Estimated by a model fitted to DFT

ML-r2SCAN+rVV10 run on Fm-3m Rh(100) on Pnma PtSi(100) finished: work of separation = 4.31 J/m²
ML-r2SCAN+rVV10 run on cubic AuZn(100)/D03 Fe3Al(100) junction finished: work of separation = 3.25 J/m²
ML-r2SCAN+rVV10 run on cubic ThN(100)/cubic MgAl2O4(100) junction (remark: this method failed a lab check: work of separation) finished: work of separation = 2.42 J/m²
ML-r2SCAN+rVV10 run on I4/mcm Ta5Ge3(110) on Pm-3n Mo3Ge(100) finished: work of separation = 4.72 J/m²
ML-r2SCAN+rVV10 run on hexagonal Ho(10-11)/bcc W(110) junction finished: work of separation = 3.58 J/m²
ML-r2SCAN+rVV10 run on hexagonal WN(10-10)/rhombohedral ZnCO3(10-14) junction (remark: this method failed a lab check: work of separation) finished: work of separation = 0.43 J/m²
ML-r2SCAN+rVV10 run on monoclinic Ir4Si5(100)/cubic Ge(111) junction (remark: this method failed a lab check: work of separation) finished: work of separation = 2 J/m²
ML-r2SCAN+rVV10 run on hexagonal GaS(0001)/loellingite FeAs2(001) junction finished: work of separation = 0.67 J/m²